These calculated values have been blurred a little, so none is exact.

Based on approximate HSE06, the pair binding energy (neutral pair from neutral constituents, energy released on pairing) for substitutional Ga complexed with a Li interstitial defect (Ga_Ge–Li_i) in Ge-I is estimated at about 1.01 eV.
With exchange and correlation described by approximate HSE06, the pair binding energy (neutral pair from neutral constituents, energy released on pairing) for an As substitutional on Si complexed with a B substitutional on Ge (AsSi–BGe) in zinc-blende Si0.5Ge0.5 (F-43m, #216, ordered alloy phase) is about 1.58 eV.
Method: approximate HSE06; property: pair binding energy (neutral pair from neutral constituents, energy released on pairing); structure: a S substitutional on P complexed with an In vacancy defect (SP–VIn) in zinc-blende InP (remark: S_P–v_In can rearrange into a lower defect; v_In(0) can rearrange into a lower defect; the host may rearrange around v_In(0); v_In can rearrange into a lower defect); value: about 1.52 eV.
If you need the pair binding energy (neutral pair from neutral constituents, energy released on pairing) for Mg on Al's site next to Sc on Al's site in wurtzite AlN (P63mc), approximate HSE06 gives about 0.68 eV.
For a Ge substitutional on Si complexed with a N vacancy defect (GeSi–VN) in β-Si3N4, we find the approximate HSE06 pair binding energy (neutral pair from neutral constituents, energy released on pairing) to be about 1.4 eV.
For a system consisting of a Re substitutional on Mo complexed with a Se substitutional on S (ReMo–SeS) in 2H-MoS2 (P6_3/mmc, #194) (remark: the donor level of Re_Mo is probably too deep), the approximate HSE06 pair binding energy (neutral pair from neutral constituents, energy released on pairing) is -0.14 eV.
Going by approximate HSE06, the pair binding energy (neutral pair from neutral constituents, energy released on pairing) for an Al substitutional on Zr complexed with a Mg substitutional on Zr (AlZr–MgZr) in monoclinic ZrO2 (P2_1/c, #14) (remark: the host may rearrange around Al_Zr–Mg_Zr(0)) should be 1.18 eV.
Approximate HSE06 predicts the pair binding energy (neutral pair from neutral constituents, energy released on pairing) for a Si substitutional on Hf complexed with a Zr substitutional on Hf (SiHf–ZrHf) in baddeleyite-type HfO2 to be about -0.1 eV.
The predicted pair binding energy (neutral pair from neutral constituents, energy released on pairing) for a Mg substitutional on In complexed with a P vacancy defect (MgIn–VP) in zinc-blende InP (F-43m, #216), using approximate HSE06, is 2.1 eV.
For a N substitutional on O complexed with Zn on the Ga site (NO–ZnGa) in InGaZnO4 (P2/m, #10, ordered alloy phase), the pair binding energy (neutral pair from neutral constituents, energy released on pairing) at the approximate HSE06 level of theory is about 0.34 eV.
The approximate HSE06 functional places the pair binding energy (neutral pair from neutral constituents, energy released on pairing) for a C substitutional on O complexed with an O vacancy defect (CO–VO) in monoclinic HfO2 (P2_1/c, #14) at 3.8 eV.
